Estimated by a model fitted to DFT

trigonal CaIr₂P₂(10-10)/hexagonal CdSe(10-10) by estimated r2SCAN+rVV10 -> work per unit area to separate the interface into two free surfaces 1.2 J m⁻²
Fm-3m RbCl(100) on P4/nmm LaOBr(001) by estimated r2SCAN+rVV10 -> work per unit area to separate the interface into two free surfaces 0.2 J m⁻²
Au(111)/NbO(110) (niobium monoxide type) interface by estimated r2SCAN+rVV10 (remark: this method has passed no lab check, and failed one on pairs that react) -> reversible work per unit area to separate the interface into two free surfaces 2.5 J m⁻²
rhombohedral NiCl₂(0001)/hexagonal K₃Sb(0001) by estimated r2SCAN+rVV10 -> work per unit area to separate the interface into two free surfaces 0.3 J m⁻²
ζ-Fe2N-type W₂C(010)/CdI2-type PdTe₂(0001) by estimated r2SCAN+rVV10 -> work per unit area to separate the interface into two free surfaces 2.4 J m⁻²
Fm-3m Co2MnGa(111) on P21212 Pd7Se4(010) by estimated r2SCAN+rVV10 -> work per unit area to separate the interface into two free surfaces 3.4 J m⁻²
bct In(101)/trigonal Tm₂O₂S(01-11) by estimated r2SCAN+rVV10 (remark: this method failed a lab check: work of separation) -> work per unit area to separate the interface into two free surfaces 0.8 J m⁻²
cubic BaF₂(110)/monoclinic As₂Se₃(010) by estimated r2SCAN+rVV10 -> work per unit area to separate the interface into two free surfaces 0.4 J m⁻²